Machine-learning estimates for materials that may not exist (not first-principles results):

compound & symmetry & system & theory & remark & result \\
\hline
Ba$_{10}$SrCaO$_{12}$ & R32, #155 & - & ML-r2SCAN+rVV10 & - & G-modulus 39.9 GPa \\
YAcO2Se & Ccce & - & ML-r²SCAN & without LO-TO splitting & highest-frequency Γ mode without LO–TO splitting 536 cm-1 \\
Pd5Au & C2/m & (001) surface & ML-r²SCAN & - & work function 5.09 eV \\
SrCaBeP$_2$ & Cmc2$_1$, #36 & - & ML-r2SCAN+rVV10 & without LO-TO splitting & highest-frequency Γ mode without LO–TO splitting 530 cm-1 \\
Pt(111)/Zr-terminated Zr$_2$SnC(0001) stack & - & - & ML-r2SCAN+rVV10 & this method failed a lab check & ideal work of separation 5.87 J/m2 \\
ScBeAl$_3$Cu$_9$ & C2/m, #12 & - & ML-r²SCAN & - & bulk modulus B 135 GPa \\
PmCuOSe & C2/c, #15 & - & ML-r²SCAN & - & CBM effective mass 0.33 m₀ \\
NbAl$_{31}$Sb$_{16}$Sm$_{16}$ & C2, #5 & - & ML-r2SCAN+rVV10 & 4f levels left out & predicted band gap E$_g$ 0.00 eV \\
YSc$_2$In$_4$Bi$_{17}$O$_{36}$ & P2$_1$, #4 & - & ML-r²SCAN & without LO-TO splitting & highest-frequency Γ mode without LO–TO splitting 680 cm-1 \\
YbFeSiO$_5$ & P$\bar{1}$, #2 & neutral O monovacancy (VO), O-rich & ML-r²SCAN & - & ΔE$_f$ 3.47 eV \\
β-Al0.75In0.25GaO3/β-Al1.25Ga0.75O3 on β-Al0.25In0.25Ga1.5O3(−201) & - & - & an ML model of a dielectric-dependent hybrid + spin-orbit coupling & this method failed a lab check & valence band offset (first layer relative to the second layer) 0.29 eV \\
In0.3125Al0.6875P/ZnS0.25Se0.75 on ZnSe(001) & - & - & ML-HSE06 + spin-orbit coupling & this method failed a lab check & conduction band offset (second layer relative to the first layer) 0.04 eV \\
TiPdGe on ZnSe(001) & - & - & ML-r2SCAN with HSE06 band edges & this method failed a lab check & electron Schottky barrier 1.02 eV \\
TiFePd4 & Cmmm & - & ML-r²SCAN & - & intraband plasma frequency 4.20 eV \\
TaWAlC & P6$_3$mc, #186 & - & ML-r²SCAN & - & E$_f$ -0.32 eV/atom \\
LaCuCo$_2$(102) & P4/nmm, #129 & - & ML-RPBE & - & RPBE ΔE$_{ads}$(*H) -0.54 eV \\